Formula, Space group, Theory, Result
SrAg₂CuF₆, P2₁/c, ML-r2SCAN shifted to the HSE06 gap, Abbe number 52
"Sn₁₋ₓSbₓ (x = 0.71875)/Ge heterostructure, pseudomorphic on Si₀.₇₅Ge₀.₂₅(001)", -, ML-HSE06 with spin–orbit coupling, predicted first layer's gap 0.15 eV
CsLuBeF₆, P2₁/m, ML-r²SCAN, formation energy with spin-orbit coupling -3.8 eV/atom
C₁₀H₁₅N₉Be, P1̄, ML-r2SCAN+rVV10, cohesive energy 4.6 eV/atom
La₅CuSb₃, F4̄3m, ML-r2SCAN+rVV10, vibrational free energy (200 K) -22 meV/atom
La2ZnO4, I4/mmm, ML-HSE06, predicted band gap with spin-orbit coupling 2.6 eV
NiPd4In4, I4/mmm, ML-r²SCAN, volume 17 Å³ per atom
Ni2FeRhO6, R3, ML-r2SCAN+U, resistivity times mean free path along best axis 54 ×10⁻¹⁶ Ω m²
MgVAu₆, C2/m, ML-r²SCAN, rms Fermi velocity 4.1 ×10⁵ m/s
Cs₂Ag₂SeS, P2₁/m, ML-r2SCAN+rVV10 shifted to the HSE06 gap, predicted onset above band gap 0.17 eV
Sb₂Au₆In, C2/m, ML-r²SCAN, resistivity times mean free path 16 ×10⁻¹⁶ Ω m²
Sc2CrC2, C2/m, ML-r²SCAN, cohesive energy 5.8 eV/atom
Sr₂ZrO₄, I4/mmm, ML-r²SCAN, Poisson ratio 0.26
Y₂Pt₃AuAl₄, P4̄m2, ML-r²SCAN, cohesive energy 5.4 eV/atom
MgPdTeO₆, P3̄1c, ML-r²SCAN, hole polaron binding 223 meV
CaTh4(AsO4)6, C2, ML-r2SCAN with spin–orbit coupling, valence spin splitting coefficient α 0.095 eV Å